Estimates for ideal, clean interfaces

I4/mcm Hf2Si(101) on C2/c Ta2O5(110)
functional: estimated r²SCAN+rVV10
remark: this method failed a lab check: work of separation
work of separation W_sep: 2.08 J/m^2